Machine-learning estimates, not calculations

## P21/m V2O5(001) on top of R-3m Sr2NI(0001)
surrogate r2SCAN+rVV10 results
ideal work of separation: 0.15 J/m^2

## Cmcm TaB(111) on top of C2/m TaAs2(20-1)
surrogate r2SCAN+rVV10 results
ideal work of separation: 2.89 J/m^2

## Pm-3m CsCl(100) on top of F-43m ZnSe(100)
surrogate r2SCAN+rVV10 results
ideal work of separation: 1.03 J/m^2

## P6/mmm SrPd5(10-10) on Pnma Ru4Si3(010)
surrogate r2SCAN+rVV10 results
ideal work of separation: 3.75 J/m^2

## P4/mmm MnAl(001) on P-43n Ag3PO4(100)
surrogate r2SCAN+rVV10 results
remark: this method failed a lab check: work of separation
ideal work of separation: 2.84 J/m^2

## P-421m AgYTe2(101) on top of R3c LiNbO3(11-20)
surrogate r2SCAN+rVV10 results
ideal work of separation: 1.05 J/m^2

## P42/mnm CoGa3(100) on Pbcn Rh2S3(100)
surrogate r2SCAN+rVV10 results
remark: this method failed a lab check: work of separation
ideal work of separation: 1.98 J/m^2

## Fm-3m SrSe(100) on I4/mmm Cs2HgO2(110)
surrogate r2SCAN+rVV10 results
ideal work of separation: 0.52 J/m^2

## P4132 Ta3Al2C(100) on top of I4/mmm MoSi2(001)
surrogate r2SCAN+rVV10 results
ideal work of separation: 4.15 J/m^2

## Immm Li2PdO2(011) on top of C2/m BaBiO3(10-1)
surrogate r2SCAN+rVV10 results
ideal work of separation: 0.92 J/m^2

## Co(0001) on top of Li2CO3(001)
surrogate r2SCAN+rVV10 results
remark: this method failed a lab check: a work of adhesion's change between two substrates
ideal work of separation: 0.42 J/m^2

## Im-3m Li(100) on top of P63/mmc Zr(10-11)
surrogate r2SCAN+rVV10 results
ideal work of separation: 1.71 J/m^2